Crystal & Space group & Case & Method & Remark & Result \\
\hline
bilayer 1T-Ta2SiS2 & - & - & ML-r2SCAN+rVV10 & this method failed a lab check & ideal work of separation 0.390 J/m² \\
trigonal Bi$_2$Sr$_2$Ba & P$\bar{3}$m1 & - & ML-r2SCAN+rVV10 & - & hole effective mass m$_p$* 0.78 m_0 \\
marcasite-type osmium diantimonide (101)/tetragonal zirconia(001) stack & - & - & ML-r2SCAN+rVV10 & this method failed a lab check & work of separation W$_{sep}$ 0.80 J/m² \\
monoclinic Sn$_2$Ca$_6$KCsO$_{12}$ & P2$_1$/m & 300 K & ML-r²SCAN & - & isotopically pure lattice thermal conductivity 3.08 W/m·K \\
hexagonal Co$_6$Si$_2$B & P$\bar{6}$2m & (11$\bar{2}$1) slab & ML-BEEF-vdW, on RPBE's structures & - & BEEF-vdW-computed energy of adsorption for CH$_3$ 0.42 eV \\
orthorhombic GaNi$_6$Fe$_3$ & Cmmm & V$_{\mathrm{Ga}}$ (q = 0), Ga-rich & ML-GGA-PBEsol & - & E$_f$ 2.36 eV \\
CaCo2(PO4)2 & P-1 & (122) surface, from the bulk band edges & ML-r2SCAN+U & - & ionization potential (IP) 7.03 eV \\
orthorhombic Ag$_3$SbTe$_3$ & Pnma & - & ML-r²SCAN & - & ε(0) 26.4 \\
Zn(BH4)2 & I4122 & - & ML-r²SCAN & - & hole effective mass m$_p$* 1.51 m_0 \\
trigonal HgCdZnS$_3$ & P31m & Cd$_{\mathrm{i}}$ migration, ion charge: 2, path: the easiest & ML-r2SCAN on a learned potential's paths & - & migration energy ΔE$_m$ 0.46 eV \\
rhombohedral Sr$_6$AuRhB$_6$O$_{18}$ & R$\bar{3}$ & V$_{\mathrm{O}}$ & ML-r2SCAN with HSE06 band edges & further charges may be stable & (0/1+) level relative to the valence band maximum 2.16 eV \\
NaH2PO4 & Pna21 & - & ML-r²SCAN & - & ε(0) 5.15 \\